Surrogate-model predictions

crystal & theory & remark & result \\
\hline
cubic NbIr$_{3}$ (110)/orthorhombic SrSnO$_{3}$ (010) interface & ML-r2SCAN+rVV10 & this method failed a lab check: work of separation & ideal work of separation (W$_{sep}$) 3.03 J/m^2 \\
hexagonal GdInO$_{3}$ (10$\bar{1}$0)/cubic ZnTe (100) interface & ML-r2SCAN+rVV10 & - & ideal work of separation (W$_{sep}$) 1.07 J/m^2 \\
cubic LaSn$_{3}$ (110)/orthorhombic CaZrO$_{3}$ (100) interface & ML-r2SCAN+rVV10 & this method failed a lab check: work of separation & ideal work of separation (W$_{sep}$) 1.02 J/m^2 \\
hexagonal CaIn$_{2}$P$_{2}$ (0001)/cubic CdS (111)A interface & ML-r2SCAN+rVV10 & - & ideal work of separation (W$_{sep}$) 1.06 J/m^2 \\
cubic Al (110)/hexagonal NbAu$_{2}$ (10$\bar{1}$0) interface & ML-r2SCAN+rVV10 & - & ideal work of separation (W$_{sep}$) 3.86 J/m^2 \\
orthorhombic TiGe$_{2}$ (010)/cubic GaSb (111)A interface & ML-r2SCAN+rVV10 & this method failed a lab check: work of separation & ideal work of separation (W$_{sep}$) 1.31 J/m^2 \\
tetragonal In (110)/cubic CoAl (110) interface & ML-r2SCAN+rVV10 & - & ideal work of separation (W$_{sep}$) 2.24 J/m^2 \\
hexagonal Os (10$\bar{1}$0)/TaN (10$\bar{1}$0) [P$\bar{6}$m2] interface & ML-r2SCAN+rVV10 & - & ideal work of separation (W$_{sep}$) 3.26 J/m^2 \\
TiSi$_{2}$ (001) [Fddd]/cubic Ni$_{3}$Ge (111) interface & ML-r2SCAN+rVV10 & - & ideal work of separation (W$_{sep}$) 4.55 J/m^2 \\
cubic YPt$_{2}$ (110)/cubic FeRh (100) interface & ML-r2SCAN+rVV10 & - & ideal work of separation (W$_{sep}$) 3.75 J/m^2 \\
cubic DyH$_{2}$ (110)/rhombohedral NdAlO$_{3}$ (10$\bar{1}$1) interface & ML-r2SCAN+rVV10 & this method failed a lab check: work of separation & ideal work of separation (W$_{sep}$) 1.43 J/m^2 \\
cubic TiN (100)/tetragonal Ag$_{2}$BaGeS$_{4}$ (001) interface & ML-r2SCAN+rVV10 & this method failed a lab check: work of separation & ideal work of separation (W$_{sep}$) 0.78 J/m^2 \\
film of Ta (110) on CaWO$_{4}$ (001) (scheelite structure) & ML-r2SCAN+rVV10 & this method failed a lab check: a work of adhesion's change between two substrates & separation work 1.68 J/m^2 \\
cubic LaPd$_{3}$ (100)/cubic BN (100) interface & ML-r2SCAN+rVV10 & this method failed a lab check: work of separation & ideal work of separation (W$_{sep}$) 2.43 J/m^2 \\
tetragonal AgInS$_{2}$ (110)/InSe (0001) [P6$_{3}$/mmc] interface & ML-r2SCAN+rVV10 & - & ideal work of separation (W$_{sep}$) 0.22 J/m^2 \\
orthorhombic CuSe$_{2}$ (101)/tetragonal In (101) interface & ML-r2SCAN+rVV10 & - & ideal work of separation (W$_{sep}$) 0.94 J/m^2 \\
hexagonal TiSe (10$\bar{1}$0)/cubic SrO (100) interface & ML-r2SCAN+rVV10 & this method failed a lab check: work of separation & ideal work of separation (W$_{sep}$) 0.29 J/m^2 \\
P6/mmm CoSn(10-10) on Pnma Ni2Si(101) & ML-r2SCAN+rVV10 & - & ideal work of separation (W$_{sep}$) 3.1 J/m^2 \\
orthorhombic SrCaSn (100)/rhombohedral B (01$\bar{1}$2) interface & ML-r2SCAN+rVV10 & - & ideal work of separation (W$_{sep}$) 2.06 J/m^2 \\
orthorhombic BaPd (010)/cubic ZnSe$_{2}$ (100) interface & ML-r2SCAN+rVV10 & this method failed a lab check: work of separation & ideal work of separation (W$_{sep}$) 2.94 J/m^2 \\
trigonal Ta$_{2}$C (10$\bar{1}$0)/hexagonal Pt$_{2}$B (10$\bar{1}$0) interface & ML-r2SCAN+rVV10 & - & ideal work of separation (W$_{sep}$) 5.46 J/m^2 \\
hexagonal Mo$_{2}$GaC (0001)/triclinic HfZrO$_{4}$ (001) [baddeleyite (001)] interface & ML-r2SCAN+rVV10 & this method failed a lab check: work of separation & ideal work of separation (W$_{sep}$) 2.44 J/m^2 \\
tetragonal CuPN$_{2}$ (101)/tetragonal Sr$_{3}$Ti$_{2}$O$_{7}$ (001) interface & ML-r2SCAN+rVV10 & - & ideal work of separation (W$_{sep}$) 1.5 J/m^2 \\
cubic YIr$_{2}$ (111)/cubic SrF$_{2}$ (111) interface & ML-r2SCAN+rVV10 & this method failed a lab check: work of separation & ideal work of separation (W$_{sep}$) 0.83 J/m^2 \\
I4/mmm In(110) on R-3m NaHoS2(10-11) & ML-r2SCAN+rVV10 & this method failed a lab check: work of separation & ideal work of separation (W$_{sep}$) 0.64 J/m^2 \\
P213 PdGa(110) on Fm-3m PbF2(110) & ML-r2SCAN+rVV10 & this method failed a lab check: work of separation & ideal work of separation (W$_{sep}$) 0.47 J/m^2 \\
orthorhombic ZrSi$_{2}$ (021)/orthorhombic FeAl$_{6}$ (001) interface & ML-r2SCAN+rVV10 & - & ideal work of separation (W$_{sep}$) 2.59 J/m^2 \\
Pa-3 PdAs2(110) on Pm-3m YZn(110) & ML-r2SCAN+rVV10 & - & ideal work of separation (W$_{sep}$) 2.88 J/m^2 \\
P-3m1 TiSe2(0001) on P63/m LaBr3(10-10) & ML-r2SCAN+rVV10 & this method failed a lab check: work of separation & ideal work of separation (W$_{sep}$) 0.2 J/m^2 \\
orthorhombic MoP$_{2}$ (021)/cubic TiTc (110) interface & ML-r2SCAN+rVV10 & - & ideal work of separation (W$_{sep}$) 3.78 J/m^2 \\
Be(0001) on WO2(111) (tugarinovite structure) & ML-r2SCAN+rVV10 & this method has passed no lab check, and failed one on pairs that react & separation work 1.68 J/m^2 \\
tetragonal Nb$_{5}$Si$_{3}$ (110)/tetragonal TaAs (001) interface & ML-r2SCAN+rVV10 & - & ideal work of separation (W$_{sep}$) 5.25 J/m^2 \\